* Cu3Au(111)–1L TiS3 interface: ML-r2SCAN+rVV10 with HSE06 band edges (remark: this method failed a lab check) Schottky barrier height for electrons 0.2 eV
* NbC(100)–1L SnS2 interface: ML-r2SCAN+rVV10 with HSE06 band edges (remark: this method failed a lab check) Schottky barrier height for electrons 0.1 eV
* Mo(111)–1L arsenene interface: ML-r2SCAN+rVV10 with HSE06 band edges (remark: this method failed a lab check) Schottky barrier height for electrons 1.1 eV
* VS2–1L GaS interface: ML-r2SCAN+rVV10 with HSE06 band edges (remark: this method failed a lab check) Schottky barrier height for electrons 2.0 eV
* monolayer InSe on Pd(110): ML-r2SCAN+rVV10 with HSE06 band edges (remark: this method failed a lab check) Schottky barrier height for electrons 0.7 eV
* MoSi2(110)–1L GaTe interface: ML-r2SCAN+rVV10 with HSE06 band edges (remark: this method failed a lab check) Schottky barrier height for electrons 0.5 eV
* Pt3Sn(111)–1L ZrS3 interface: ML-r2SCAN+rVV10 with HSE06 band edges (remark: this method failed a lab check) Schottky barrier height for electrons 0.2 eV
* monolayer SnS on Fe(110): ML-r2SCAN+rVV10 with HSE06 band edges (remark: this method failed a lab check) Schottky barrier height for electrons 0.9 eV
* monolayer ZrNCl on Td-WTe2: ML-r2SCAN+rVV10 with HSE06 band edges (remark: this method failed a lab check) Schottky barrier height for electrons 0.2 eV
* graphite–1L SnSe2 interface: ML-r2SCAN+rVV10 with HSE06 band edges (remark: this method failed a lab check) Schottky barrier height for electrons 0.2 eV
* monolayer Sb2Te3 on As(01-12): ML-r2SCAN+rVV10 with HSE06 band edges (remark: this method failed a lab check) Schottky barrier height for electrons 0.0 eV
* monolayer WSe2 on Pt(100): ML-r2SCAN+rVV10 with HSE06 band edges (remark: this method failed a lab check) Schottky barrier height for electrons 1.1 eV
* Ti3C2Cl2–1L α-In2Se3 (tetrahedral In down) interface: ML-r2SCAN+rVV10 with HSE06 band edges (remark: this method failed a lab check) Schottky barrier height for electrons 0.6 eV
* Ir(100)–1L WSSe (S side down) interface: ML-r2SCAN+rVV10 with HSE06 band edges (remark: this method failed a lab check) Schottky barrier height for electrons 0.8 eV
* VN(100)–1L WS2 interface: ML-r2SCAN+rVV10 with HSE06 band edges (remark: this method failed a lab check) Schottky barrier height for electrons 0.3 eV
* NiSi2(111)–1L h-BN interface: ML-r2SCAN+rVV10 with HSE06 band edges (remark: this method failed a lab check) Schottky barrier height for electrons 3.2 eV
* monolayer Sb2Te3 on Cd(0001): ML-r2SCAN+rVV10 with HSE06 band edges (remark: this method failed a lab check) Schottky barrier height for electrons -0.3 eV
* TiS2–1L α-In2Se3 (octahedral In down) interface: ML-r2SCAN+rVV10 with HSE06 band edges (remark: this method failed a lab check) Schottky barrier height for electrons 0.5 eV
* monolayer h-BN on AuIn2(111): ML-r2SCAN+rVV10 with HSE06 band edges (remark: this method failed a lab check) Schottky barrier height for electrons 2.7 eV
* VS2–1L PtTe2 interface: ML-r2SCAN+rVV10 with HSE06 band edges (remark: this method failed a lab check) Schottky barrier height for electrons 0.9 eV
* Ir(111)–1L MoSi2N4 interface: ML-r2SCAN+rVV10 with HSE06 band edges (remark: this method failed a lab check) Schottky barrier height for electrons 1.2 eV
* monolayer SnS on NiTe2: ML-r2SCAN+rVV10 with HSE06 band edges (remark: this method failed a lab check) Schottky barrier height for electrons 1.2 eV
* Ru(10-10)–1L TiS3 interface: ML-r2SCAN+rVV10 with HSE06 band edges (remark: this method failed a lab check) Schottky barrier height for electrons 0.0 eV
* In(101)–1L WSSe (S side down) interface: ML-r2SCAN+rVV10 with HSE06 band edges (remark: this method failed a lab check) Schottky barrier height for electrons 0.2 eV
* monolayer WSe2 on TaN(100): ML-r2SCAN+rVV10 with HSE06 band edges (remark: this method failed a lab check) Schottky barrier height for electrons 0.4 eV
* monolayer MoSe2 on Rh(111): ML-r2SCAN+rVV10 with HSE06 band edges (remark: this method failed a lab check) Schottky barrier height for electrons 0.9 eV
* Al(111)–1L WSSe (Se side down) interface: ML-r2SCAN+rVV10 with HSE06 band edges (remark: this method failed a lab check) Schottky barrier height for electrons 0.9 eV
* monolayer SnSe2 on Pt(100): ML-r2SCAN+rVV10 with HSE06 band edges (remark: this method failed a lab check) Schottky barrier height for electrons 0.2 eV
* monolayer HfSe2 on TiSe2: ML-r2SCAN+rVV10 with HSE06 band edges (remark: this method failed a lab check) Schottky barrier height for electrons 0.7 eV
* TaN(100)–1L Bi2Te3 interface: ML-r2SCAN+rVV10 with HSE06 band edges (remark: this method failed a lab check) Schottky barrier height for electrons -0.9 eV
* monolayer MoS2 on TaN(110): ML-r2SCAN+rVV10 with HSE06 band edges (remark: this method failed a lab check) Schottky barrier height for electrons 0.5 eV
* monolayer PbI2 on ZrSiSe: ML-r2SCAN+rVV10 with HSE06 band edges (remark: this method failed a lab check) Schottky barrier height for electrons 0.7 eV